Learned estimates of DFT results for known or invented materials (not first-principles results).

When P63/mmc Cr2AlC(0001) on P42/nmc HfO2(100) is calculated with ML-r2SCAN+rVV10 (remark: this method failed a lab check), the work of interfacial separation is 2.0 J m⁻².
When a film of PtTe₂(0001) on NbC(100) is calculated with ML-r2SCAN+rVV10 (remark: this method failed a lab check), the work of interfacial separation is 0.8 J m⁻².
We ran ML-r2SCAN+rVV10 on a film of W₅Si₃(110) on KNbO₃(010) (remark: this method failed a lab check) and found that its work of interfacial separation is 1.6 J m⁻².
When a film of Sr(101̄0) on KCl(100) is calculated with ML-r2SCAN+rVV10 (remark: this method failed a lab check), the work of interfacial separation is 0.2 J m⁻².
We ran ML-r2SCAN+rVV10 on Fdd2 Sr3As4(010) on Pnnm FeP2(101) (remark: this method failed a lab check) and found that its work of interfacial separation is 1.3 J m⁻².
When a film of Sb₂Te₃(0001) on Sr₃SiO(010) is calculated with ML-r2SCAN+rVV10 (remark: this method failed a lab check), the work of interfacial separation is 0.8 J m⁻².
When a film of PrMg₂(110) on GaP(110) is calculated with ML-r2SCAN+rVV10 (remark: this method failed a lab check), the work of interfacial separation is 2.0 J m⁻².
We ran ML-r2SCAN+rVV10 on a film of Gd₂Ti₂O₇(100) on Ti₂N(210) (remark: this method failed a lab check) and found that its work of interfacial separation is 2.4 J m⁻².
We ran ML-r2SCAN+rVV10 on a film of Zr(0001) on Rb₂S(110) (remark: this method failed a lab check) and found that its work of interfacial separation is 1.0 J m⁻².
When a film of BaO(100) on ZrSi₂(021) is calculated with ML-r2SCAN+rVV10 (remark: this method failed a lab check), the work of interfacial separation is 1.1 J m⁻².
When a film of Ni₃P(100) on TiN(100) is calculated with ML-r2SCAN+rVV10 (remark: this method failed a lab check), the work of interfacial separation is 2.5 J m⁻².
When a film of MgAu(110) on α-W(110) is calculated with ML-r2SCAN+rVV10 (remark: this method failed a lab check), the work of interfacial separation is 3.2 J m⁻².